Every entry in this file is a machine-learned estimate of what the listed functional would return, not a calculated or measured result. Some random noise has been added.

Within the estimated r²SCAN+rVV10 approximation, the relaxed work of adhesion for HfO2(210) (polar orthorhombic hafnia type) covered first with an amount of C equivalent to 0.44 ML and then with TiAl(101) (remark: this method failed a lab check: a work of adhesion's change between two substrates) takes the value 1.6 J m-2.
For the interface between TiN(001) and FeB-type TiB(210) containing S at an areal density of 8.9 nm^-2 (remark: this method has passed no lab check, and failed one on pairs that react), estimated r²SCAN+rVV10 gives the work of separation as 0.75 J m-2.
The estimated r²SCAN+rVV10 interfacial work of separation for a film of Cu3Au(111) on Al-terminated 211 MAX-type Ti2AlN(0001) with B at 2.0 atoms per nm² at the interface (remark: this method has passed no lab check, and failed one on pairs that react) is 3.1 J m-2.
The predicted relaxed adhesion energy (work per area to split the interface, minimized over which surface keeps the impurity) for the W(110)/Co2Si-type Ni2Si(210) interface with N at a dose of 8.9e14 cm^-2 (remark: not checked against measurements), using estimated r2SCAN, is about 1.3 J m-2.
The estimated r²SCAN+rVV10 value of the relaxed separation energy per unit area for delafossite-type PdCoO2(01-12) coated with Rh(001), with an amount of C equivalent to 1/3 ML at the boundary (remark: this method has passed no lab check, and failed one on pairs that react) is about 2.19 J m-2.
Q: What is the estimated r2SCAN work of separation (relaxed, with the impurity staying on whichever surface gives the lower energy) for an overlayer of W(110) on rock salt-type ZrC(110) with N at an areal density of 3.2 nm^-2 at the buried interface (remark: not checked against measurements)? A: 4.0 J m-2.
The value we adopt for the estimated r²SCAN+rVV10 separation energy per unit area (after relaxation, impurity kept on the side that minimizes the energy) of Cu(111) in contact with bixbyite-type Y2O3(110) across an interface containing Mg at a coverage of 0.64 ML (remark: this method failed a lab check: a work of adhesion's change between two substrates) is 1.2 J m-2.
Property: film-substrate work of separation (including relaxation, with the impurity remaining on the surface where it is more stable); system: an interface holding 13.4 atoms of Zr per square nanometre between Pt(111) and HfO2(101) (tetragonal zirconia type) (remark: not checked against measurements); estimated r2SCAN value: 0.4 J m-2.
The estimated r2SCAN separation energy per unit area (after relaxation, impurity kept on the side that minimizes the energy) for the Pt(111)/GeO2(110) (rutile type) stack with C at 12.6 atoms per nm² between the layers (remark: not checked against measurements) is 0.37 J m-2.
This section concerns NiAl(110) in contact with B-terminated aluminium diboride-type YB2(0001) across an interface containing 6.4 atoms/nm² of F (remark: not checked against measurements), whose relaxed work of adhesion in estimated r2SCAN is 1.9 J m-2.
Estimated r2SCAN | the Sn(100)/Mo-terminated CuAl2-type Mo2B(001) interface after the addition of Ti at 3/4 monolayer coverage (remark: not checked against measurements) | impurity-modified work of separation | 2.80 J m-2
Q: What is the estimated r2SCAN work of separation (relaxed, with the impurity staying on whichever surface gives the lower energy) for the Ru(0001)/litharge-type PbO(001) boundary decorated with 8.4 atoms/nm² of Si (remark: not checked against measurements)? A: 0.2 J m-2.
